Predictions of a model fitted to DFT for known or invented materials

* ErTi5InSn (space group Cmcm), (130) surface: ML-r2SCAN meta-GGA γ_surf 1.60 J/m^2
* cubic SrLi2F4 (space group #227), (210) slab: ML-r2SCAN meta-GGA γ_surf 0.45 J/m^2
* Tm2GaAu3 (space group P3m1), (10-10) surface: ML-r2SCAN meta-GGA γ_surf 1.34 J/m^2
* monoclinic Li7Mn3 (space group #12), (310) slab: ML-r2SCAN meta-GGA γ_surf 0.70 J/m^2
* cubic zinc telluride (ZnTe) (space group #225), (311) slab: ML-r2SCAN meta-GGA γ_surf 0.18 J/m^2
* cubic Zr3PbSe4 (space group #221), (221) slab: ML-r²SCAN+rVV10 γ_surf 0.53 J/m^2
* monoclinic LaSbF8 (space group #11), (100) slab: ML-r2SCAN meta-GGA γ_surf 0.18 J/m^2
* tetragonal IrPtP (space group #129), (001) slab: ML-r2SCAN meta-GGA γ_surf 1.41 J/m^2
* LiSn3SiSe4Br3 (space group P3m1), (01-11) surface: ML-r2SCAN meta-GGA γ_surf 0.11 J/m^2
* tetragonal Bi2Ti (space group #140), (101) slab: ML-r2SCAN meta-GGA γ_surf 0.66 J/m^2
* tetragonal InCu2Y5 (space group #140), (100) slab: ML-r2SCAN meta-GGA γ_surf 1.13 J/m^2
* monoclinic ZnCd2Te3 (space group #9), (010) slab: ML-r2SCAN meta-GGA γ_surf 0.28 J/m^2
* cubic rhodium germanide (RhGe) (space group #221), (110) slab: ML-r2SCAN meta-GGA γ_surf 0.52 J/m^2
* NdSm2AgSe4 (space group Cmcm), (110) surface: ML-r2SCAN meta-GGA γ_surf 0.63 J/m^2
* Ti9Ru15Ge8 (space group Amm2), (010) surface: ML-r2SCAN meta-GGA γ_surf 2.20 J/m^2
* orthorhombic Ga3Al4MnPr6 (space group #62), (100) slab: ML-r2SCAN meta-GGA γ_surf 1.14 J/m^2